Within ML-HSE06, Li3Ca2TaSe6 (space group C2/m) is found to have an estimated band gap E_g of 1.5 eV. the GaAs/In0.1875Al0.8125As0.3125Sb0.6875 heterojunction, strained to GaAs (001) was studied in ML-HSE06 + spin-orbit coupling (remark: this method failed a lab check), where its ΔE_v (GaAs relative to In0.1875Al0.8125As0.3125Sb0.6875) equals -0.6 eV. Within ML-r2SCAN+rVV10, the cubic BaSe(100)/rhombohedral Al2O3(01-12) interface (remark: this method failed a lab check) is found to have a work of separation W_sep of 0.7 J/m². Within ML-r2SCAN+rVV10, triclinic C12H15NO4S (space group P-1) (remark: without LO-TO splitting) is found to have an ω_max(Γ) of 3254 cm^-1. Within ML-r2SCAN+rVV10, rhombohedral Nd3La5As8 (space group R-3m) is found to have a shear elastic modulus of 46 GPa. The In–Sb exchange defect in trigonal InSbS3 (space group P-31m) (charge: 0) was studied in ML-r2SCAN+rVV10, where its antisite pair formation energy (nearby sites) equals 0.2 eV. Within ML-r2SCAN+rVV10, P4/mmm TiAlN2(001) [rock salt (100)] on P43212 SiO2(001) (remark: this method failed a lab check) is found to have a work of separation W_sep of 2.6 J/m². Within ML-r2SCAN+rVV10, monoclinic Ir3Se2SF3 (space group C2/c) (T/K = 300) is found to have a κ_L (isotopically pure) of 11 W/(m K). The (110) surface of tetragonal Ga5MnTi (space group P4/mmm) was studied in ML-r2SCAN, where its γ_surf equals 1.2 J/m². Within ML-r2SCAN with HSE06's shift, a-Al2O3–CaO–TiO2–HfO2 (40.8 mol% Al2O3, 26.8 mol% CaO, 22.5 mol% TiO2, 9.9 mol% HfO2) (remark: a learned potential made the glass; this method failed a lab check) is found to have an estimated band gap energy by the Tauc method of 4.6 eV. Within an ML model of the study of a defect (r2SCAN, against HSE06's band edges), interstitial Pd in Bi2O2Te (space group I4/mmm) (remark: further charges may be stable) is found to have a ΔH_f of the defect at E_F = E_VBM + E_g/2 in its most favorable growth limit of 1.5 eV. Within ML-HSE06, tetragonal MnAg2GeSe4 (space group I-42m) is found to have an estimated band gap E_g of 1.2 eV. Within ML-r2SCAN with HSE06 band edges, C replacing O in monoclinic Li2O2 (space group C2/m) (remark: further charges may be stable) is found to have a transition level ε(0/1−) measured from the VBM of 4.1 eV. A neutral Ru vacancy in Ba2SiRuO6 (space group Cm) (Ru-rich) was studied in ML-r2SCAN+U, where its defect formation energy equals 3.0 eV. Within ML-r2SCAN, cubic ZrZn6O8 (space group Fm-3m) is found to have a shear elastic modulus of 57 GPa. S replacing F in rhombohedral IrF3 (space group R-3c) (in the growth environment that most promotes this defect) was studied in ML-r2SCAN with HSE06 band edges (remark: further charges may be stable), where its formation energy with the Fermi level at midgap equals 1.1 eV.